Machine-learning estimates, not calculations

hexagonal GaN, one La atom in place of a host Ga atom paired with O at a site normally held by N at nearest-neighbour distance / ML-estimated HSE06 / binding energy with pair and constituents neutral 0.56 eV
4H-SiC (P63mc), first-neighbour pair formed by the Be_C substitutional defect and the N_C substitutional defect / estimated HSE06 / binding energy (attraction positive) for Be_C(-1) + N_C(+1) → Be_C–N_C(0) 0.8 eV
zinc-blende GaAs, I-on-As substitution with an extra Ni atom between lattice sites as its nearest neighbour / surrogate HSE06 / energy lowering upon pairing, I_As(0) + Ni_i(0) → I_As–Ni_i(0) 0.25 eV
Hf0.5Zr0.5O2 in hafnia's polar orthorhombic form, with Hf and Zr in alternate (001) planes, Be_Zr-V_O pair / ML-predicted HSE06 / stabilization energy of the pair in Be_Zr(-2) + v_O(+2) → Be_Zr–v_O(0) 2 eV